Estimated by a model fitted to DFT

According to ML-predicted r²SCAN+rVV10, tetragonal Sr2TiO4(110) on top of tetragonal CuInS2(101) has a work of separation of 1.2 J/m².

At the ML-predicted r²SCAN+rVV10 level, Fm-3m Pt(100) on P63/mmc Ti2InN(0001) shows a work of separation of 7 J/m².